Surrogate-model predictions

formula	space group	case	method	result
polar orthorhombic HfO2	-	one Sr atom in place of a host Hf atom and interstitial Cr side by side	surrogate HSE06	E_B (neutral) 5.7 eV
silicon	-	nearest-neighbour pair of O occupying one Si site and one Li atom in an interstitial position	ML-estimated HSE06	binding energy (attraction positive) for O_Si(-1) + Li_i(+1) → O_Si–Li_i(0) 1.35 eV
4H-SiC	P63mc	Ga on C's site next to interstitial C	ML-HSE06	neutral-state association energy 1.91 eV
α-Al2O3	R-3c	Cd on Al's site next to interstitial Ni	ML-estimated HSE06	charge-neutral pair binding energy 4.13 eV
anatase TiO2	-	Hf-on-Ti substitution immediately neighbouring Be occupying one Ti site	estimated HSE06	binding energy (positive if they attract) (Be_Ti(+1) + Hf_Ti(0) → Be_Ti–Hf_Ti(+1)) 0.21 eV